Approximate values from a learned model:

| crystal | space group | theory | bulk modulus [GPa] |
|---|---|---|---|
| NaZr2TiF11 | C2/m | ML-r²SCAN+U | 64 |
| ZrTaMn7Zn3W3 | R3 | ML-r²SCAN | 134 |
| K2Li6HfTe6 | R-3 | ML-r²SCAN+rVV10 | 25.3 |
| La2Pd2Au | Cmmm | ML-r²SCAN | 80 |
| Zn2TeC2SeSO | P1 | ML-r²SCAN+rVV10 | 30.3 |
| Zr2SnC | P63/mmc | ML-r²SCAN | 136 |
| Dy3Hf2AlNiPd2S11 | P-1 | ML-PBEsol | 80 |
| Mn12In9Sn3C4 | Amm2 | ML-r²SCAN | 71 |
| Ni3Ir7 | Amm2 | ML-r²SCAN | 320 |
| BaLaCu2In4 | P-4m2 | ML-r²SCAN | 51.2 |
| Y16Zr15SnO56 | R-3m | ML-r²SCAN | 185 |
| Sr10Nb8SiO32 | P42nm | ML-r²SCAN+rVV10 | 138 |
| TlSb(SiO4)2 | P-3 | ML-r²SCAN+rVV10 | 61 |
| HoBO3 | R-3c | ML-r²SCAN | 156 |
| Cu2CoSn3S8 | R-3m | ML-r²SCAN | 83 |
| ZnYCN3 | C2221 | ML-r²SCAN+rVV10 | 124 |
| Ho2Sb | I4/mmm | ML-PBEsol | 71 |
| DyHfO2 | R-3m | ML-r²SCAN | 175 |
| Pt3SnBi2 | P63/mmc | ML-r²SCAN | 122 |
| PdGa2O5 | P-1 | ML-r²SCAN | 171 |
| SnW2Se6 | C2/m | ML-r²SCAN+rVV10 | 40.2 |
| SrGe8 | I4/mmm | ML-r²SCAN | 61 |
| Ag5B3 | P4/mmm | ML-r²SCAN | 123 |
| Rb2ScPbI2 | R-3m | ML-r²SCAN+rVV10 | 17.1 |